# A fitted model's guesses for real and hypothetical materials (not simulated directly)

According to ML-r2SCAN+rVV10, BeHgSn2As4 [I-4, No. 82] (at 300 K) has a kL (no isotope scattering) of 4.9 W/(m·K).
According to ML-r2SCAN+rVV10, MgSc2S4 [P2/m] has an average lattice thermal conductivity κL at room temperature without isotope scattering (Boltzmann transport equation, r2SCAN) of 6.3 W/(m·K).
At the ML-r2SCAN level, La2PdSiO6 [P2/m, No. 10] (at 300 K) shows a kL (no isotope scattering) of 4.3 W/(m·K).
According to ML-r2SCAN+rVV10, Sr2CeNpP4 [P2/m, No. 10] (at 300 K) has a kL (no isotope scattering) of 8.6 W/(m·K).
According to ML-r2SCAN, Sr2SmBN2O9 [P21/c] (at 300 K) has a kL (no isotope scattering) of 1.51 W/(m·K).
According to ML-r2SCAN+U, VCd3Ni3AsO13 [Amm2] (at 300 K) has a kL (no isotope scattering) of 3.12 W/(m·K).
According to ML-r2SCAN, Zn2OSe [Pmmn] has an average lattice thermal conductivity κL at room temperature without isotope scattering (Boltzmann transport equation, r2SCAN) of 3.6 W/(m·K).
At the ML-r2SCAN+U level, La3VO6 [Cmc21, No. 36] (at 300 K) shows a kL (no isotope scattering) of 2.66 W/(m·K).
According to ML-r2SCAN+rVV10, Na6FeO4 [Cmc21, No. 36] (at 300 K) has a kL (no isotope scattering) of 2.16 W/(m·K).
According to ML-r2SCAN+U, Sr3Pd2TiO9 [P-3m1] (at 300 K) has a kL (no isotope scattering) of 4.8 W/(m·K).
According to ML-r2SCAN+rVV10, BaGeS2 [P21/c, No. 14] (at 300 K) has a kL (no isotope scattering) of 1.27 W/(m·K).
At the ML-r2SCAN level, Ag2HfI6O18 [R-3, No. 148] (at 300 K) shows a kL (no isotope scattering) of 0.91 W/(m·K).
At the ML-r2SCAN level, Na2SrZn2S4 [C2/m] (temperature: 300) shows an average lattice thermal conductivity κL at room temperature without isotope scattering (Boltzmann transport equation, r2SCAN) of 1.51 W/(m·K).
According to ML-r2SCAN+rVV10, Mg26ZnS27 [F-43m, No. 216] has an average lattice thermal conductivity κL at room temperature without isotope scattering (Boltzmann transport equation, r2SCAN) of 18.0 W/(m·K).
According to ML-r2SCAN+rVV10, CsMg4P3 [P4/mmm, No. 123] has an average lattice thermal conductivity κL at room temperature without isotope scattering (Boltzmann transport equation, r2SCAN) of 3.6 W/(m·K).
According to ML-r2SCAN, SrGeIrO6 [P-31c, No. 163] (at 300 K) has a kL (no isotope scattering) of 6.8 W/(m·K).
According to ML-r2SCAN, ZrBr4 (zirconium tetrabromide) [P-1, No. 2] (at 300 K) has a kL (no isotope scattering) of 0.48 W/(m·K).
At the ML-r2SCAN+rVV10 level, Ca3BeO4 [P42/nmc] (at 300 K) shows a kL (no isotope scattering) of 8.0 W/(m·K).
According to ML-r2SCAN, Ba5VN5 [Pbcm] has an average lattice thermal conductivity κL at room temperature without isotope scattering (Boltzmann transport equation, r2SCAN) of 1.27 W/(m·K).
At the ML-r2SCAN+rVV10 level, ordered NaBr0.25Cl0.75 [I-4m2, No. 119] (at 300 K) shows a kL (no isotope scattering) of 1.89 W/(m·K).
At the ML-r2SCAN level, U2TiZn6Te10O4 [C2/c, No. 15] shows an average lattice thermal conductivity κL at room temperature without isotope scattering (Boltzmann transport equation, r2SCAN) of 1.75 W/(m·K).
According to ML-r2SCAN, Fr2Ho3Ti6AgO18 [Pm, No. 6] (at 300 K) has a kL (no isotope scattering) of 2.04 W/(m·K).
According to ML-r2SCAN, Na9B18Br2ClO30 [Pnma, No. 62] (at 300 K) has a kL (no isotope scattering) of 1.51 W/(m·K).
At the ML-r2SCAN level, LiAlSe2 [I-42d] (temperature: 300) shows an average lattice thermal conductivity κL at room temperature without isotope scattering (Boltzmann transport equation, r2SCAN) of 12.9 W/(m·K).